trigonal Sc₆Al₁₀Zn₃Fe₂Cu₆Ni (No. 156); ML-r²SCAN; D(EF) 0.46 per eV per atom
tetragonal Ti₅YSi₂ (No. 115); ML-r²SCAN; D(EF) 0.8 per eV per atom
orthorhombic CaNiC (No. 63); ML-r²SCAN; D(EF) 0.40 per eV per atom
tetragonal SiNi₈Ge₄Au₂ (No. 139); ML-r²SCAN; D(EF) 0.38 per eV per atom
triclinic Mg₃InBi (No. 2); ML-r2SCAN+rVV10; D(EF) 0.35 per eV per atom
Sc2Al3Ga9Ni9Ir (R3m); ML-r²SCAN; D(EF) 0.41 per eV per atom
tetragonal MnRh₆Co (No. 123); ML-r²SCAN; D(EF) 1.0 per eV per atom
La2Rh2Ga (C2/m); ML-r²SCAN; D(EF) 0.64 per eV per atom
orthorhombic SbAg₂Sn₆ (No. 47); ML-r²SCAN; D(EF) 0.41 per eV per atom
Zn2Fe2Rh2GaAl (P-4m2); ML-r²SCAN; D(EF) 0.37 per eV per atom
tetragonal Pu₂MgSc₂Pt₅ (No. 99); ML-r²SCAN; D(EF) 0.67 per eV per atom
tetragonal LaNiAlSn₂ (No. 119); ML-r²SCAN; D(EF) 0.39 per eV per atom
monoclinic Zn₂Sr₅Au₄ (No. 12); ML-r²SCAN; D(EF) 0.56 per eV per atom
tetragonal Fe₁₂SnBi₃ (No. 123); ML-r²SCAN; D(EF) 0.55 per eV per atom
orthorhombic BaCo₂Zn₃ (No. 63); ML-r²SCAN; D(EF) 0.45 per eV per atom
triclinic Sr₃Ca₂Ag (No. 2); ML-r²SCAN; D(EF) 1.0 per eV per atom
rhombohedral Ti₃AuPd₃ (No. 160); ML-r²SCAN; D(EF) 0.64 per eV per atom
monoclinic La₆In₃W₁₄ (No. 8); ML-r2SCAN+rVV10; D(EF) 0.61 per eV per atom
orthorhombic Ca₂Au₂Zn (No. 71); ML-r²SCAN; D(EF) 0.45 per eV per atom
hexagonal SrCr₂N₂ (No. 194); ML-r²SCAN; D(EF) 0.25 per eV per atom
monoclinic Ba₂YGa₉Au₂ (No. 8); ML-r²SCAN; D(EF) 0.32 per eV per atom
triclinic TaAs₃ (No. 1); ML-r²SCAN; D(EF) 0.09 per eV per atom
Mn2WGa (Fm-3m); ML-r²SCAN; D(EF) 0.40 per eV per atom
tetragonal Rh₅ZnSc₄ (No. 123); ML-r²SCAN; D(EF) 0.25 per eV per atom